Neural-network predictions for real and hypothetical materials.

Calculations on the (1 1 2) facet of Cu5Ge2S7 (space group C2) with ML-RPBE yield a RPBE adsorption energy of H of -0.59 eV.
With ML-RPBE, we obtain for the (0 0 1) facet of La2AuSi (space group Amm2) a RPBE adsorption energy of O of -1.93 eV.
With ML-r2SCAN meta-GGA, we obtain for the (1 0 2) facet of Zr3CTe (space group Pnma) a DFT-r2SCAN adsorption energy of atomic hydrogen of -1.31 eV.
Calculations on the (1 0 0) facet of Ag2InAlTe4 (space group I-4) with an ML model of the study of adsorption in HSE06+D4 (starting from r²SCAN's structures) yield a ΔE_H* (HSE06+D4) of -0.15 eV.